Surrogate-model predictions

We ran surrogate HSE06 on a Ti_Si substitution next to Zn substituting for Si in silicon and found that its binding energy with pair and constituents neutral is 0.75 eV. When interstitial H immediately neighbouring interstitial Na in monoclinic HfO2 is calculated with ML-HSE06, the binding energy with pair and constituents neutral is 3.38 eV. We ran ML-estimated HSE06 on a single Cl interstitial with the S_C substitutional defect as its nearest neighbour in 3C-SiC and found that its binding energy with the Fermi level at mid-gap is -0.86 eV. We ran estimated HSE06 on F occupying one As site directly beside one Ga atom in an interstitial position in zinc-blende GaAs and found that its complex binding energy, F_As(0) + Ga_i(+1) → F_As–Ga_i(+1) is 2.24 eV.